Estimates, from a fitted model

Columns: ML-estimated transverse sound velocity [km/s]; ML-estimated bulk modulus [gigapascals]; ML-estimated melting temperature [K]; ML-estimated enthalpy of formation [eV per atom]; ML-estimated highest Γ-point phonon frequency [cm⁻¹]
LuNi0.8Co0.2Sb: 2.6, 100, 1677, -0.87, 210
Rh6Ni16Ir7: 3.0, 240, 1720, -0.02, 250
Cu0.7Ag0.3InTe2 (I-42d): 1.7, 40, 1004, -0.31, 180
intermetallic ZrIrAl: 2.2, 170, 2105, -0.94, 350
intermetallic Ti<sub>0.01</sub>Pr<sub>0.99</sub> (P6<sub>3</sub>/mmc, No. 194): 1.5, 29, 1141, -0.06, 130
barium cobalt nickel oxide BaCo<sub>3</sub>NiO<sub>6</sub>: 2.9, 130, 1682, -1.65, 700
GeRbS<sub>7</sub>Sc<sub>3</sub>: 2.8, 50, 1481, -1.69, 440
La2Al2CoO7: 3.5, 150, 1996, -3.28, 800
lutetium nickel cobalt antimonide LuNi<sub>0.93</sub>Co<sub>0.07</sub>Sb: 2.6, 110, 1728, -0.89, 210
chromium tin telluride CrSnTe<sub>3</sub>: 1.6, 33, 1003, -0.31, 250
barium thulium cobalt telluride BaTm<sub>2</sub>CoTe<sub>5</sub>: 1.8, 42, 1517, -1.33, 200
BeN<sub>2</sub>O<sub>6</sub>: 2.2, 17, 491, -0.81, 1700
intermetallic Lu<sub>2</sub>Ga<sub>9</sub>Pd<sub>3</sub>: 2.3, 110, 1124, -0.63, 240
Cu2.92Ag0.08SbSe4: 2.0, 62, 878, -0.22, 220
intermetallic Zr<sub>1.12</sub>Ir<sub>0.98</sub>Mg<sub>0.675</sub>Pd<sub>0.225</sub>: 2.0, 140, 1689, -0.72, 280
SmGaPt: 1.7, 110, 1707, -1.05, 200
GeHf<sub>3</sub>Si<sub>2</sub>: 3.0, 150, 2385, -0.84, 400
ZrFeSb: 2.8, 120, 1739, -0.59, 260
intermetallic YCdGa: 2.8, 76, 1438, -0.58, 200
AlB3: 6.7, 170, 1643, -0.08, 1100
GdZn0.92Ga0.08: 2.0, 55, 1234, -0.42, 150
intermetallic Zn<sub>0.06</sub>Li<sub>0.94</sub> (Im-3m, No. 229): 2.3, 13, 448, -0.01, 360
As<sub>3</sub>Ge<sub>2</sub>Mg<sub>2</sub>P: 2.7, 65, 1069, -0.36, 370
C<sub>2</sub>Hf<sub>3</sub>Si: 3.5, 200, 2973, -0.99, 650